Properties predicted by machine learning for possibly hypothetical materials.

compound, method, mass per unit volume [g/cm³]
amorphous Ta39Si31Sr20Y10 oxide, an ML model of a learned potential, 5.26
amorphous 48.4Sc2O3·38.7SiO2·12.9Al2O3, an ML model of a learned potential, 3.33
amorphous 93.6SiO2·6.4Y2O3, an ML model of a learned potential, 2.49
amorphous Mg52Si31Sc17 oxynitride with 17% N, an ML model of a learned potential, 3.02
amorphous Al40Si38Y22 oxide, an ML model of a learned potential, 3.18
amorphous Al0.77Ta0.23O1.554N0.117, an ML model of a learned potential, 4.50
amorphous Si0.68Y0.32O1.705N0.09, an ML model of a learned potential, 3.24
"Si–Ta–Sr–O–N glass (24.9 at.% Si, 8.8 at.% Ta, 2.9 at.% Sr, 40.5 at.% O and 22.8 at.% N)", an ML model of a learned potential, 4.19